These calculated values have been blurred a little, so none is exact.

Result for substitutional Se on the Ge site at the GaAs/Ge(110) interface (1.46×10¹⁴ per cm²), approximate r²SCAN level, energy with respect to the main interfacial site when replacing Ge in the germanium interior: about 0.27 eV.
As for a fluorine interstitial defect complexed with a phosphorus substitutional on silicon in zinc-blende Si0.5Ge0.5 (an ordered alloy) (remark: P_Si(+1) can rearrange into a lower defect; F_i can rearrange into a lower defect), the complex binding energy (neutral defects, positive if bound) with approximate HSE comes out at about 1.04 eV.
According to approximate HSE, the metastable donor ionization energy (1+/0) for a hydrogen interstitial defect complexed with an arsenic substitutional on silicon in 4H-silicon carbide equals 2.54 eV.
For the complex binding energy (neutral defects, positive if bound) for Y on Ti's site next to Y on Ti's site in anatase TiO2 (I41/amd), the approximate HSE value is 0.23 eV.
Within the approximate r²SCAN approximation, the ΔG_seg (bulk → GB) for vanadium in Ir at 850 K takes the value about 0.00 eV.
We report the approximate r²SCAN rigid work of separation for a CuRe electrode on a-ZrO2 (remark: a learned potential made the glass) as about 1.57 J/m2.
The entry for a silicon substitutional on lanthanum complexed with a nitrogen substitutional on oxygen in hexagonal lanthana records the approximate HSE trap level Et − Ev (0/2-) as 4.72 eV.
Approximate PBE0 | Ti on Zr's site next to interstitial F in monoclinic ZrO2 (P21/c) (remark: the host may rearrange around Ti_Zr–F_i(0); Ti_Zr–F_i can rearrange into a lower defect) | acceptor ionization energy (0/1-) | 2.30 eV
Note on a fluorine interstitial defect complexed with a carbon substitutional on oxygen in monoclinic hafnia (remark: C_O–F_i can rearrange into a lower defect; F_i can rearrange into a lower defect): complex binding energy (Fermi energy at the conduction band edge, positive if bound) with approximate HSE is 0.0 eV.
Turning to interstitial Cl at the Si0.5Ge0.5/Ge(001) interface (1.55×10¹⁴ per cm²) (remark: the alloy is an ordered stand-in), the approximate HSE energy to transfer the dopant from the Si0.5Ge0.5 interior to the interface amounts to 0.00 eV.
Applied to a carbon-site vacancy complexed with a carbon-site vacancy in 4H-silicon carbide (P63mc), approximate HSE gives the complex binding energy (V_C^1- + V_C^1- -> (V_C-V_C)^2-, positive if bound) as about 1.96 eV.
Our approximate HSE estimate of the trap level Et − Ev (1-/2-) for a tantalum substitutional on molybdenum complexed with a nitrogen substitutional on sulfur in 2H-molybdenum disulphide (P63/mmc) is about 0.88 eV.
Approximate HSE puts the (0 0 1) in-plane migration barrier for interstitial cobalt diffusion in rhombohedral lithium tantalate (1+ charge state, unpaired electrons: 2) at 1.1 eV.
Estimated CBO (Al0.9375Ga0.0625As0.5625P0.4375 relative to AlAs0.8125P0.1875) for the AlAsP (P fraction 0.1875)/Al0.9375Ga0.0625As0.5625P0.4375 interface, strained to GaAs (110) (approximate HSE06 + SOC): about -0.02 eV.
